# Estimates from a network trained on simulations for possibly hypothetical materials

a Ti3Pt5/GaN(000-1) stack was studied in ML-r2SCAN with HSE06 band edges (remark: this method failed a lab check), where its electron barrier equals 1.12 eV.